Machine-learning estimates (not calculations):

glassy 19Al2O3-39.3ZrO2-26.2HfO2-15.5TiO2 (mol%); ML-r²SCAN (remark: a learned potential made the glass); static dielectric constant 18.1
a-W73Pt20Al7; ML-r²SCAN (remark: a learned potential made the glass); density 16.65 g/cm³